Surrogate-model predictions

At the ML-predicted r2SCAN+rVV10 level, TiTc (110) (Pm$\bar{3}$m) covered by MnIr (110) (P4/mmm) shows a work of separation of 4.91 J/m². According to ML-predicted r2SCAN+rVV10, Ir (111) (Fm$\bar{3}$m) covered by Zr$_5$Al$_3$C (10$\bar{1}$1) (P6$_3$/mcm) has a work of separation of 4.67 J/m². At the ML-predicted r2SCAN+rVV10 level, FeCo (110) (Pm$\bar{3}$m) covered by AlTi$_4$N$_3$ (0001) (P6$_3$/mmc) shows a work of separation of 5.15 J/m². At the ML-predicted r2SCAN+rVV10 level, InTaO$_4$ (110) (P2/c) covered by Ca$_2$Sn (001) (Pnma) shows a work of separation of 2.4 J/m². According to ML-predicted r2SCAN+rVV10, CuCrO$_2$ (1$\bar{1}$02) (R$\bar{3}$m) covered by BeS (111)A (F$\bar{4}$3m) has a work of separation of 0.89 J/m². At the ML-predicted r2SCAN+rVV10 level, Pm-3m LaB6(111) on Immm RbO(011) (remark: this method failed a lab check: work of separation) shows a work of separation of 0.39 J/m². According to ML-predicted r2SCAN+rVV10, YCo$_5$ (10$\bar{1}$0) (P6/mmm) covered by K (111) (Im$\bar{3}$m) has a work of separation of 1.43 J/m². At the ML-predicted r2SCAN+rVV10 level, I4/mmm Sr2ZnN2(110) on I-42d ZnSnP2(101) shows a work of separation of 1.54 J/m². According to ML-predicted r2SCAN+rVV10, Bi (0001) (R$\bar{3}$m) covered by ZrN (100) (Fm$\bar{3}$m) has a work of separation of 0.88 J/m². According to ML-predicted r2SCAN+rVV10, BaMoO$_3$ (110) (Pm$\bar{3}$m) covered by W (111) (Im$\bar{3}$m) has a work of separation of 2.37 J/m². At the ML-predicted r2SCAN+rVV10 level, a film of RuAl (110) on MoSi-terminated Mo$_3$Si (001) (remark: this method has passed no lab check, and failed one on pairs that react) shows a work of separation of 4.37 J/m². According to ML-predicted r2SCAN+rVV10, Ti (10$\bar{1}$0) (P6$_3$/mmc) covered by CoSi$_2$ (111) (Fm$\bar{3}$m) has a work of separation of 4.47 J/m². At the ML-predicted r2SCAN+rVV10 level, Sr$_2$Nb$_2$O$_7$ (010) (Cmc2$_1$) covered by Na$_2$Se (110) (Fm$\bar{3}$m) shows a work of separation of 0.56 J/m². According to ML-predicted r2SCAN+rVV10, HfZrO$_4$ (001) (P$\bar{1}$) [baddeleyite (001)] covered by CdSe (110) (F$\bar{4}$3m) has a work of separation of 0.57 J/m². At the ML-predicted r2SCAN+rVV10 level, I-4 Zr3Te(100) on Pnma SrNbO3(010) shows a work of separation of 2.66 J/m². At the ML-predicted r2SCAN+rVV10 level, ScF$_3$ (100) (Pm$\bar{3}$m) covered by FePt (001) (P4/mmm) (remark: this method failed a lab check: work of separation) shows a work of separation of 0.56 J/m². According to ML-predicted r2SCAN+rVV10, WN (10$\bar{1}$0) (P$\bar{6}$m2) covered by La (111) (Fm$\bar{3}$m) has a work of separation of 3.08 J/m². At the ML-predicted r2SCAN+rVV10 level, Sr$_3$P$_2$O$_8$ (01$\bar{1}$2) (R$\bar{3}$m) covered by Si$_2$N$_2$O (100) (Cmc2$_1$) shows a work of separation of 2.18 J/m². According to ML-predicted r2SCAN+rVV10, TaNi$_2$ (112) (I4/mmm) covered by Fe (110) (Im$\bar{3}$m) has a work of separation of 4.28 J/m². According to ML-predicted r2SCAN+rVV10, LaOF (101) (P4/nmm) covered by ScAl$_3$ (100) (Pm$\bar{3}$m) (remark: this method failed a lab check: work of separation) has a work of separation of 1.01 J/m². At the ML-predicted r2SCAN+rVV10 level, Y(0001) on Ni2Si(100) (Co2Si structure) (remark: this method has passed no lab check, and failed one on pairs that react) shows a work of separation of 3.62 J/m². According to ML-predicted r2SCAN+rVV10, a film of Ba (110) on MgAl$_2$O$_4$ (001) (remark: this method failed a lab check: a work of adhesion's change between two substrates) has a work of separation of 0.5 J/m². According to ML-predicted r2SCAN+rVV10, Au(111) on WSi2(110) (molybdenum disilicide structure) (remark: this method has passed no lab check, and failed one on pairs that react) has a work of separation of 2.6 J/m². At the ML-predicted r2SCAN+rVV10 level, Pm-3m TaIr3(110) on C2/m NbAs2(001) shows a work of separation of 4.22 J/m². At the ML-predicted r2SCAN+rVV10 level, SnSe$_2$ (0001) (P$\bar{3}$m1) covered by Sm$_2$O$_2$S (0001) (P$\bar{3}$m1) shows a work of separation of 0.53 J/m². At the ML-predicted r2SCAN+rVV10 level, Fe (110) (Im$\bar{3}$m) covered by Pr (0001) (P6$_3$/mmc) shows a work of separation of 3.17 J/m². At the ML-predicted r2SCAN+rVV10 level, a film of CoAl (110) on SnO$_2$ (100) (remark: this method failed a lab check: a work of adhesion's change between two substrates) shows a work of separation of 2.76 J/m². According to ML-predicted r2SCAN+rVV10, W$_2$C (010) (Pbcn) covered by YB$_{12}$ (111) (Fm$\bar{3}$m) has a work of separation of 5.45 J/m². At the ML-predicted r2SCAN+rVV10 level, ZnSe (111)B (F$\bar{4}$3m) covered by WSi$_2$ (110) (I4/mmm) (remark: this method failed a lab check: work of separation) shows a work of separation of 1.21 J/m². At the ML-predicted r2SCAN+rVV10 level, ScGe (111) (Cmcm) covered by TbHg (100) (Pm$\bar{3}$m) shows a work of separation of 2.2 J/m². At the ML-predicted r2SCAN+rVV10 level, SrGa$_4$ (101) (I4/mmm) covered by NbIr (100) (P4/mmm) shows a work of separation of 3.46 J/m². At the ML-predicted r2SCAN+rVV10 level, BaO (100) (Fm$\bar{3}$m) covered by CrB$_4$ (100) (Pnnm) (remark: this method failed a lab check: work of separation) shows a work of separation of 2.14 J/m².